ML-r2SCAN+U predicts that SrCu(PO4)F (space group P1) has a shear modulus of 39.9 GPa.

ML-DFT (r2SCAN) gives V3Ni3Ag12Pd5Au2 (space group C2/m) a shear modulus of 42.6 GPa.

ML-DFT (r2SCAN) predicts that Ir6In2B (space group Fm-3m) has a shear modulus of 114 GPa.

ML-r2SCAN+rVV10 gives MgZrH8C16N6 (space group P1) a shear modulus of 12.9 GPa.